ML-r2SCAN, quasi-harmonic to first order gives triclinic BaCuGa in No. 2 a mean linear thermal expansion coefficient at 300 K from r2SCAN of 17.0 ppm/K.